ML-DFT (r2SCAN) predicts that a Ti$_{2}$N/BeTe(001) Schottky contact has an interfacial energy per unit area (γ$_{int}$) of 1.06 J/m2.